Surrogate-model predictions

The N(i)-Ca(Ga) complex in zinc-blende GaP was studied in ML-HSE (remark: shallow levels aren't counted), where its (-/2-) level relative to the valence band maximum equals 1.56 eV.

The Zn(Sn)-Ca(Sn) complex in rutile SnO2 was studied in ML-HSE (remark: shallow levels aren't counted), where its (-/2-) level relative to the valence band maximum equals 1.57 eV.